At the ML-r²SCAN+rVV10 with HSE06 band edges level, the HfO₂(010) (Pbca)/orthorhombic Zn₂SnO₄(001) [spinel (100)] interface shows a VBO (HfO₂ − Zn₂SnO₄) of -0.91 eV.
At the ML-r²SCAN+rVV10 with HSE06 band edges level, the tetragonal Cu₂S(100)/tetragonal Cu₂CdSnS₄(001) interface shows a VBO (Cu₂S − Cu₂CdSnS₄) of 0.10 eV.